Note: every value here is a machine-learned estimate of the named method's result; none was calculated or measured. Some random noise has been added.

Note that the ML-r²SCAN segregation energy (best interface site versus semiconductor bulk, negative values favour pile-up) for the Hf5Ge3/Si(111) heterointerface hosting a single Fe interstitial (remark: an idealized interface) is about -2.6 eV.
We report the ML-HSE binding energy (positive if they attract) (between neutral defects) for interstitial Ru paired with interstitial Mn in rutile germanium oxide (#136) as 0.56 eV.
In the case of the complex formed when the Cu interstitial joins a vacant site bordered by one As in substitutional positions in Si, the trap binding energy (last interstitial only, all species neutral, positive if trapped) from ML-HSE is about 3.7 eV.
If you need the pairing energy for neutral pair from neutral constituents (energy cost of separating the pair) for the Na-S pair (Naᵢ–S_Ge) in zincblende Si₀.₅Ge₀.₅ (ordered alloy structure), ML-HSE gives about 0.5 eV.
